Approximate values from a learned model for known or invented materials (not first-principles results)

ML-r2SCAN+rVV10 run on InGaSi4IrPt (Pmma) finished: cohesive energy = 5.22 eV/atom
ML-r2SCAN+rVV10 run on C24H20Co3N10O10 (P-1) finished: cohesive energy = 5.14 eV/atom
ML-r2SCAN meta-GGA run on YRu3Si2 (P6/mmm) finished: cohesive energy = 6.05 eV/atom
ML-r2SCAN meta-GGA run on Y7In12Cu5Si (P1) finished: cohesive energy = 3.78 eV/atom
ML-r2SCAN meta-GGA run on ScRh3Zn2 (P-3m1) finished: cohesive energy = 4.59 eV/atom
ML-r2SCAN+rVV10 run on Cu2Zn3S4 (P21) finished: cohesive energy = 3.49 eV/atom
ML-r2SCAN meta-GGA run on Sc3GaN4 (P2/m) finished: cohesive energy = 5.92 eV/atom
ML-r2SCAN meta-GGA run on Tm2YScO6 (P21212) finished: cohesive energy = 7.29 eV/atom
ML-r2SCAN+rVV10 run on Sc3RuN4F (I4/mcm) finished: cohesive energy = 6.16 eV/atom
ML-r2SCAN meta-GGA run on Ti5O4N4 (F-43m) finished: cohesive energy = 6.53 eV/atom
ML-r2SCAN meta-GGA run on Hf3PdSb7 (Pnma) finished: cohesive energy = 4.18 eV/atom
ML-r2SCAN+rVV10 run on CsY6Ni4S8 (I4cm) finished: cohesive energy = 5.50 eV/atom